These calculated values have been blurred a little, so none is exact

ferroelectric orthorhombic hafnium oxide, nitrogen atom occupying an oxygen lattice site adjacent to a tantalum atom occupying a hafnium lattice site / approximate hybrid DFT (HSE06) (remark: some electrons of N_O–Ta_Hf(-3) may be the host's own) / trap level Et − Ev (3−/−): 5.19 eV